The following values are all machine-learning estimates of the named functional's results, rather than calculations or measurements. Some random noise has been added.

The binding energy that ML-predicted HSE06 assigns to the first-neighbour pair formed by Zn at an interstitial site and interstitial Ru in germanium (remark: all defects neutral) is about 1.54 eV.
As for the Te-on-Si substitution at the buried interface of ScNi2Ga-covered Si(001) (remark: an idealized interface), the best-site segregation energy with ML-predicted r2SCAN comes out at -1.9 eV.
For Ag(111)/X1 oxyorthosilicate-type La2SiO5(-101) with a sheet density of 7.6e14 Cl atoms per cm² between film and substrate (remark: this method failed a lab check: a work of adhesion's change between two substrates), ML-predicted r2SCAN+rVV10 gives the work of separation as 0.6 J/m2.
For the Ni(111)/rutile-type TiO2(101) interface after the addition of 1.1e15 O atoms per square centimetre (remark: not checked against measurements), the interfacial work of separation expected from ML-predicted r2SCAN is about 0.2 J/m2.
For the solute segregation energy (energy with the dopant at its preferred interface site less that with it in the semiconductor) for the C-on-Ge substitution at the junction of Pd (fcc) and Ge(001) (remark: an idealized interface), the ML-predicted r2SCAN value is -0.6 eV.
The interfacial dopant segregation energy that ML-predicted r2SCAN assigns to the Bi-on-Si substitution at the interface between TiSb and Si(001) (remark: an idealized interface) is -1.0 eV.
Property: pair dissociation energy (energy needed to split the neutral pair into isolated neutral defects); system: Cr at a site normally held by Si immediately neighbouring the Hf_i defect in Si2N2O; ML-predicted HSE06 value: 5.5 eV.
Note on the nearest-neighbour pair of the P-on-La substitution and an extra Cl atom between lattice sites in La2O3 (P-3m1): binding energy (drop in energy from two distant neutral defects to one neutral pair) with ML-predicted HSE06 is 4.2 eV.
Entry for substitutional Ge at an interface site in the WGe2 (MoSi2 type)/Si(111) stack (remark: an idealized interface): ML-predicted r2SCAN segregation energy (best interface site versus semiconductor bulk, negative values favour pile-up) = 0.0 eV.
The ML-predicted HSE06 vacancy-dopant cluster binding energy (amount by which the neutral cluster lies below all its isolated neutral parts) for the vacancy-centred AlSn2V cluster in Si (Fd-3m) is about 3.2 eV.
Method: ML-predicted HSE06; property: pair binding energy; structure: a complex of Co at a site normally held by Ge and the Pt_i defect at nearest-neighbour separation in SiGe, ordered as zinc blende (the real alloy is random) (remark: all defects neutral); value: 1.6 eV.
